## ScIr₃ in Pmmn
ML-r2SCAN meta-GGA results
least unscreened plasma energy over polarisations: 3.14 eV

## Y₂NbSn₆ in Cmmm
ML-r2SCAN meta-GGA results
least unscreened plasma energy over polarisations: 2.39 eV

## La₃Ni₂Mo₂Ge₄ in Immm
ML-r2SCAN meta-GGA results
least unscreened plasma energy over polarisations: 1.63 eV

## RhPdGe₂ in Immm
ML-r2SCAN meta-GGA results
least unscreened plasma energy over polarisations: 2.90 eV

## YGaAl₄ in Immm
ML-r2SCAN meta-GGA results
least unscreened plasma energy over polarisations: 5.30 eV

## CaZr₄Lu₅ in Immm
ML-r2SCAN meta-GGA results
least unscreened plasma energy over polarisations: 1.57 eV

## BaPt₂InSi in Pmm2
ML-r2SCAN meta-GGA results
least unscreened plasma energy over polarisations: 3.22 eV

## Y₆NpGa₃BiPd₃ in P3m1
ML-r2SCAN meta-GGA results
least unscreened plasma energy over polarisations: 1.38 eV

## Fe₆TaZn₅ in Immm
ML-r2SCAN meta-GGA results
least unscreened plasma energy over polarisations: 2.71 eV

## Mn2Pt5Ga in Pbam
ML-r2SCAN meta-GGA results
least unscreened plasma energy over polarisations: 3.33 eV

## Y₆ZnIn₅ in Cmmm
ML-r2SCAN meta-GGA results
least unscreened plasma energy over polarisations: 3.03 eV

## Pt₄Mn₃Ga₂ in C2/m
ML-r2SCAN meta-GGA results
least unscreened plasma energy over polarisations: 3.11 eV

## VY2B2 in Cmmm
ML-r2SCAN meta-GGA results
least unscreened plasma energy over polarisations: 2.45 eV

## Tb5Au2Sb in I4/mcm
ML-r2SCAN meta-GGA results
least unscreened plasma energy over polarisations: 2.06 eV

## Ta₂VMn₃ in Imma
ML-r2SCAN meta-GGA results
least unscreened plasma energy over polarisations: 3.83 eV

## Ca₃CuSi₃C₆ in Cm
ML-r2SCAN meta-GGA results
least unscreened plasma energy over polarisations: 1.20 eV